Learned estimates of DFT results for real and hypothetical materials (not simulated directly):

At the ML-r²SCAN level, La₃U₂ReN₂O₄ (space group P4̄m2) shows an estimated electronic band gap of 0.0 eV. At the ML-HSE06+SOC level, the GaAs₁₋ₓPₓ (x = 0.6875)–GaAs₁₋ₓPₓ (x = 0.875) heterointerface, strained to GaAs₀.₁₈₇₅P₀.₈₁₂₅ (001) (remark: this method failed a lab check) shows a CBO (GaAs₀.₁₂₅P₀.₈₇₅ relative to GaAs₀.₃₁₂₅P₀.₆₈₇₅) of 0.0 eV. According to ML-r2SCAN+U, SrCaPaNiO₆ (space group P1) has a K0 of 142 GPa. At the ML-r2SCAN+rVV10 level, NbB₂(0001) (P6/mmm) on HoRh(111) (Pm3̄m) (remark: this method failed a lab check) shows a work of interfacial separation of 4.3 J/m².